Machine-learning estimates, not calculations

| formula | symmetry | system | functional | result |
|---|---|---|---|---|
| wurtzite GaN | - | F at an interstitial site immediately neighbouring the Sn-on-Ga substitution | estimated HSE06 | fixed-charge binding energy (q = 0) 0.62 eV |
| theta-Al2O3 | C2/m | C-on-Al substitution directly beside an interstitial Al atom | surrogate HSE06 | binding energy of the -2 complex 5.79 eV |
| β-Ga2O3 | C2/m | B at a site normally held by Ga and one C atom in place of a host O atom on neighbouring sites | ML-predicted HSE06 | binding energy for B_Ga(+1) + C_O(+4) → B_Ga–C_O(+5) 1.55 eV |
| alpha-quartz SiO2 | - | first-neighbour pair formed by a vacancy on the Si sublattice and the Sc-on-Si substitution | ML-predicted HSE06 | pair binding energy (Sc_Si(-1) + v_Si(-4) → Sc_Si–v_Si(-5)) -1.42 eV |
| alpha-quartz GeO2 | P3121 | Ca on the Ge sublattice immediately neighbouring one Si atom in place of a host Ge atom | ML-estimated HSE06 | reaction energy gain for Ca_Ge(0) + Si_Ge(0) → Ca_Ge–Si_Ge(0) 0.57 eV |
| zinc-blende GaP | - | Fe on Ga's site next to O on P's site | ML-HSE06 | binding energy of the complex formed via Fe_Ga(-1) + O_P(+1) → Fe_Ga–O_P(0) 1.1 eV |
| germanium | - | La at a site normally held by Ge as a nearest neighbour of In at a site normally held by Ge | ML-estimated HSE06 | charge-conserving binding energy for In_Ge(-1) + La_Ge(+1) + h⁺ → In_Ge–La_Ge(+1) 0.92 eV |
| polar orthorhombic HfO2 | - | F_O-Fe_Hf complex | surrogate HSE06 | Fermi-level-dependent binding energy at mid-gap 0.41 eV |
| monoclinic ZrO2 | P21/c | Zr monovacancy as a nearest neighbour of Ga at a site normally held by Zr | ML-estimated HSE06 | binding energy in the neutral charge state 1.01 eV |
| wurtzite ZnO | - | Ba at a Zn site beside an Ag atom occupying a Zn site | ML-estimated HSE06 | E_B (neutral) 0.15 eV |
| 3C-SiC | - | gallium in place of one carbon atom beside a B_Si substitution | ML-predicted HSE06 | binding energy (positive if they attract) (B_Si(0) + Ga_C(+1) → B_Si–Ga_C(+1)) 2.53 eV |
| diamond cubic Si | Fd-3m | interstitial O next to interstitial vanadium (V, which isn't a vacancy) | ML-predicted HSE | E_bind (neutral defects, isolated defects minus complex) 0.66 eV |
| fluorite CaF2 | - | B on Ca's site next to W on Ca's site | ML-predicted HSE06 | binding energy of the complex formed via B_Ca(-1) + W_Ca(0) → B_Ca–W_Ca(-1) 1.84 eV |